Estimates, from a fitted model

Columns: ML-estimated average atomic volume [Å³]; ML-estimated Youngs modulus [GPa]; ML-estimated polycrystalline bulk modulus [GPa]; ML-estimated formation enthalpy [eV/atom]; ML-estimated modulus of rigidity [gigapascals]
Sn2BrOF is 22.5 31.8 23 -1.56 13
K2ErAs2Au2 is 25.9 48.2 41 -0.73 19
Rb2Li2HoPd2F11 is 14.58 57 44 -2.86 22
Ge2Yb2Zn15 is 16.49 96 77 -0.26 36
HgSbMoO5 is 15.74 49.2 38 -1.51 19
Ba3Tl10Cl16 is 30.3 25.1 21 -1.60 10
BaCuCS3F2 is 18.73 44.2 37 -1.59 18
GaNi6Tl5 is 17.27 123 100 -0.04 45
Gd4Ge3Se12 (P2_1/c, #14) is 25.5 55 47 -1.26 22
YPdAs2 is 19.27 112 100 -0.99 42
NiBIr is 10.49 254 270 -0.28 100
AgAuH8Te6O2F4 is 16.72 20.2 20 -0.70 7.7
MoSrSeO6 is 14.59 64 53 -2.05 24
Tm5Be is 26.4 72 50 -0.07 29
CaAs2Rb2Br14 is 34.1 13.0 10 -0.99 5.0
CsMnFeAs2H3O10 is 13.05 61 47 -1.59 24
Gd3Hg2Pt is 24.2 78 80 -0.81 29
lanthanum difluoride is 16.81 85 80 -3.91 33
CaSr2Mn2Si4O14 is 12.10 137 110 -3.06 55
Pr2Ge2O7 is 13.55 140 130 -2.89 53
MnCuS2O8 is 11.91 75 53 -1.57 29
Eu2NiH4S2O12 (P2_1/c, #14) is 10.63 82 66 -1.97 31
KMgNb3O9 is 14.03 123 80 -2.86 46
Na2DyCo2S2Br5 is 26.0 25.9 20 -1.35 10
WS1.76Se0.24 is 18.11 105 60 -0.86 44
Cs3InAs2 (P2_1/c, #14) is 41.0 18.2 15 -0.57 6.9
YC12O5 is 13.97 37.1 33 -0.50 15
Eu2MgPdO6 is 11.72 184 160 -2.52 72
K2PSeO4F3 is 15.75 31.8 23 -2.31 13
Mg3ReN6 is 11.74 157 110 -0.52 62
P-1 Rb2P3H7O9 is 13.05 25.4 20 -1.68 10
Sb2SO6 is 14.81 39.2 27 -1.50 16